A fitted model's guesses for possibly hypothetical materials

Within ML-r2SCAN, amorphous SiO2/HfO2 with an oxide layer of 50% Mo and 50% Po (remark: a learned potential made the glass; this method failed a lab check; the HfO2 is largely crystalline) is found to have a shift in threshold voltage of -0.79 V.
BaBi₂N₆ (Cm) was studied in ML-HSE06, on the structure from r2SCAN, where its ion-clamped dielectric constant from the HSE06 hybrid functional equals 7.0.
The (001) facet of lutetium digermanate (P2₁/c) (from the bulk band edges) was studied in ML-r2SCAN, where its ionization energy equals 7.5 eV.
AlSiTiBaOx glass (Al:Si:Ti:Ba = 38:24:22:16) was studied in ML-r2SCAN+rVV10 (remark: a learned potential made the glass), where its E equals 79 GPa.